# Estimates from a network trained on simulations for possibly hypothetical materials (not first-principles results)

With ML-r²SCAN with HSE06 band edges, we obtain for a Zr3In/InAlP2(110) stack (remark: this method failed a lab check) an electron barrier height of 0.9 eV. Calculations on a Sc3CoC4/Si(100) stack, with interfacial H with ML-r²SCAN with HSE06 band edges (remark: this method failed a lab check) yield an electron barrier height of 0.2 eV.